Machine-learning estimates, not calculations

Within surrogate DFT-HSE06, diffusion of interstitial titanium in 3C-SiC (charge state +2) is found to have a migration barrier of 2.51 eV. Within ML-predicted DFT-r2SCAN, diffusion of interstitial molybdenum in monoclinic ZrO₂ (charge state +1) is found to have a migration barrier of 2.75 eV.